| formula | space group | method | electron polaron binding [meV] |
|---|---|---|---|
| Mg15PdS16 | Im-3m, No. 229 | ML-r²SCAN+rVV10 and r²SCAN | 107 |
| lead zinc niobate | Cm, No. 8 | ML-r2SCAN | 167 |
| La4O4S3 | Amm2, No. 38 | ML-r2SCAN | 94 |
| ordered Be3Zn2Te3.75S1.25 | P-4m2, No. 115 | ML-r2SCAN | 21 |
| La3AlSe6 | P4/nmm, No. 129 | ML-r²SCAN+rVV10 and r²SCAN | 44 |
| Ca5VAs2O12F | P63/m | ML-r2SCAN | 372 |
| SrLaCuSe3 | P2_1/m, No. 11 | ML-r²SCAN+rVV10 and r²SCAN | 40 |
| Na3Ca3GaSb4 | P6_3mc, No. 186 | ML-r²SCAN+rVV10 and r²SCAN | 15 |